Estimates for ideal, clean interfaces

ZrSiS(001) on a RuO₂(110) substrate was studied in surrogate r2SCAN+rVV10, where its ideal work of separation equals 0.72 J m⁻².

Within surrogate r2SCAN+rVV10, Ta₂B(001) on a K(100) substrate is found to have an ideal work of separation of 1.14 J m⁻².